{"compound": "IrBe", "space_group": "Pm3̄m, No. 221", "method": "ML-r²SCAN", "phonon-limited resistivity at 300 K [μΩ cm]": 6.2}
{"compound": "Sc₅Zr₄N₁₀", "space_group": "C2/m, No. 12", "method": "ML-r²SCAN", "phonon-limited resistivity at 300 K [μΩ cm]": 41.1}
{"compound": "Ta₂GaSe₂S₄", "space_group": "R3m, No. 160", "method": "ML-GGA-PBEsol", "phonon-limited resistivity at 300 K [μΩ cm]": 130}
{"compound": "Ti2InN", "space_group": "P63/mmc", "method": "ML-r²SCAN", "phonon-limited resistivity at 300 K [μΩ cm]": 31.2}
{"compound": "KNaTaMoO₆", "space_group": "R3m, No. 160", "method": "ML-r²SCAN", "phonon-limited resistivity at 300 K [μΩ cm]": 25.8}
{"compound": "Ca2MgIn8", "space_group": "P4/mmm", "method": "ML-PBEsol + SOC", "phonon-limited resistivity at 300 K [μΩ cm]": 19.2}
{"compound": "Mn₁₁Al₁₀Fe₂Si₃Ru₆", "space_group": "Pmm2, No. 25", "method": "ML-GGA-PBEsol", "phonon-limited resistivity at 300 K [μΩ cm]": 80}
{"compound": "Ta4Sb5As6S2O3", "space_group": "C2", "method": "ML-GGA-PBEsol", "phonon-limited resistivity at 300 K [μΩ cm]": 62}
{"compound": "In₅CTe₅", "space_group": "C2/m, No. 12", "method": "ML-GGA-PBEsol", "phonon-limited resistivity at 300 K [μΩ cm]": 58}
{"compound": "Y4InPt2", "space_group": "Cmcm", "method": "ML-r²SCAN", "phonon-limited resistivity at 300 K [μΩ cm]": 103}
{"compound": "ScRhPdPt", "space_group": "Pmmm, No. 47", "method": "ML-r²SCAN", "phonon-limited resistivity at 300 K [μΩ cm]": 13.5}
{"compound": "La₆As₃PS₂", "space_group": "C2/m, No. 12", "method": "ML-r²SCAN", "phonon-limited resistivity at 300 K [μΩ cm]": 22.7}
{"compound": "FeNiP₂", "space_group": "P6₃/mmc, No. 194", "method": "ML-r²SCAN", "phonon-limited resistivity at 300 K [μΩ cm]": 22.4}
{"compound": "Hf₂Cr₃Co", "space_group": "C2/m, No. 12", "method": "ML-r²SCAN", "phonon-limited resistivity at 300 K [μΩ cm]": 52}
{"compound": "PrSrGa₃", "space_group": "Cmcm, No. 63", "method": "ML-r²SCAN", "phonon-limited resistivity at 300 K [μΩ cm]": 74}
{"compound": "Zr₂Be₂C₃", "space_group": "P3̄m1, No. 164", "method": "ML-r²SCAN", "phonon-limited resistivity at 300 K [μΩ cm]": 18.8}
{"compound": "Ce₂BiN", "space_group": "P4/nmm, No. 129", "method": "ML-r²SCAN", "phonon-limited resistivity at 300 K [μΩ cm]": 76}
{"compound": "La₃FeBi", "space_group": "Pm3̄m, No. 221", "method": "ML-GGA-PBEsol", "phonon-limited resistivity at 300 K [μΩ cm]": 60}
{"compound": "Sc₄Zn₃Si", "space_group": "P4/mmm, No. 123", "method": "ML-GGA-PBEsol", "phonon-limited resistivity at 300 K [μΩ cm]": 42.7}
{"compound": "ZnAu₃", "space_group": "Pm3̄m, No. 221", "method": "ML-GGA-PBEsol", "phonon-limited resistivity at 300 K [μΩ cm]": 7.9}
{"compound": "Zr6Ni16Si7", "space_group": "Fm-3m", "method": "ML-r²SCAN", "phonon-limited resistivity at 300 K [μΩ cm]": 66}
{"compound": "Ti2Ta2N3", "space_group": "C2/m", "method": "ML-r²SCAN", "phonon-limited resistivity at 300 K [μΩ cm]": 35.2}
{"compound": "CsY₂", "space_group": "P6₃/mmc, No. 194", "method": "ML-r²SCAN", "phonon-limited resistivity at 300 K [μΩ cm]": 130}
{"compound": "BaGa4Ge3", "space_group": "P4/mmm", "method": "ML-GGA-PBEsol", "phonon-limited resistivity at 300 K [μΩ cm]": 27.4}
{"compound": "Mn2Cu9Ni4", "space_group": "P21", "method": "ML-r²SCAN", "phonon-limited resistivity at 300 K [μΩ cm]": 8.9}
{"compound": "SrGa₄", "space_group": "I4/mmm, No. 139", "method": "ML-r²SCAN", "phonon-limited resistivity at 300 K [μΩ cm]": 19.7}
{"compound": "DyHf₁₂", "space_group": "P2/m, No. 10", "method": "ML-r²SCAN", "phonon-limited resistivity at 300 K [μΩ cm]": 71}
{"compound": "CsU₃O₉", "space_group": "P6/mmm, No. 191", "method": "ML-GGA-PBEsol", "phonon-limited resistivity at 300 K [μΩ cm]": 67}
{"compound": "LuCoPd₅", "space_group": "P4₁22, No. 91", "method": "ML-r²SCAN", "phonon-limited resistivity at 300 K [μΩ cm]": 13.6}
{"compound": "Sn₂MoO₄", "space_group": "P2₁/c, No. 14", "method": "ML-r²SCAN", "phonon-limited resistivity at 300 K [μΩ cm]": 46.4}
{"compound": "Mg₂Zr₆N₉", "space_group": "C2, No. 5", "method": "ML-PBEsol + SOC", "phonon-limited resistivity at 300 K [μΩ cm]": 51}
{"compound": "Tm₂Ta₃BeB₈Pt₄", "space_group": "Cmmm, No. 65", "method": "ML-r²SCAN", "phonon-limited resistivity at 300 K [μΩ cm]": 44.5}